# Properties predicted by machine learning for materials that may not exist (not calculations)

ML-r2SCAN and r2SCAN+rVV10 run on ScSbTe3 (R3m) finished: static dielectric constant κ = 45
ML-r2SCAN+U, with HSE06's ε∞ run on Cd2Ni3O8 (R-3) finished: static dielectric constant κ = 12
ML-r2SCAN meta-GGA run on NaTaW3O12 (P6_3mc) finished: static dielectric constant κ = 22
ML-r2SCANh run on BaSO4 (P4_2/mcm) finished: static dielectric constant κ = 8